Surrogate-model predictions

According to ML-r2SCAN+rVV10, a Nb3B4(001)/InGaP2(100) [zincblende (110)] junction (remark: this method failed a lab check: work of separation) has a work of separation of 2.8 J/m². At the ML-r2SCAN+rVV10 level, P6/mmm YCu5(0001) on P-4m2 AlInAs2(001) [zincblende (100)] (remark: this method failed a lab check: work of separation) shows a work of separation of 1.8 J/m². According to ML-r2SCAN+rVV10, an In6WO12(0001)/BaMg2Sb2(0001) junction has a work of separation of 1 J/m². According to ML-r2SCAN+rVV10, a MnGa(001)/Ba3V2O8(01-15) junction (remark: this method failed a lab check: work of separation) has a work of separation of 1.3 J/m². According to ML-r2SCAN+rVV10, Pnnm Pd2B(101) on I41/a BaMoO4(101) (remark: this method failed a lab check: work of separation) has a work of separation of 0.6 J/m². According to ML-r2SCAN+rVV10, a Nb5Te4(100)/Cu(110) junction has a work of separation of 0.8 J/m². According to ML-r2SCAN+rVV10, a BaMoO3(111)/K2SO4(100) junction (remark: this method failed a lab check: work of separation) has a work of separation of 0.9 J/m². According to ML-r2SCAN+rVV10, a Li2O(111)/Zn2PN3(100) junction has a work of separation of 1 J/m². According to ML-r2SCAN+rVV10, a HgIn(10-14)/Cu(110) junction has a work of separation of 2.2 J/m². According to ML-r2SCAN+rVV10, P63/mcm Zr5Si3(0001) on P-3m1 Pr2O2Se(0001) (remark: this method failed a lab check: work of separation) has a work of separation of 1.8 J/m². At the ML-r2SCAN+rVV10 level, a PdHg(110)/HoTl(110) junction shows a work of separation of 2.2 J/m². At the ML-r2SCAN+rVV10 level, a Co2FeSi(100)/RuAs2(101) junction (remark: this method failed a lab check: work of separation) shows a work of separation of 3.2 J/m². At the ML-r2SCAN+rVV10 level, R-3c Ga2O3(0001) on F-43m ZnTe(111)B shows a work of separation of 0.8 J/m². At the ML-r2SCAN+rVV10 level, CoAl(110) in contact with WO2(111) (remark: this method has passed no lab check, and failed one on pairs that react) shows a work of separation of 2.1 J/m². According to ML-r2SCAN+rVV10, a Ti3Al(10-10)/YSe(100) junction has a work of separation of 1.9 J/m². At the ML-r2SCAN+rVV10 level, a Cu2ZnSnS4(001)/La3TaO7(100) junction shows a work of separation of 1.8 J/m².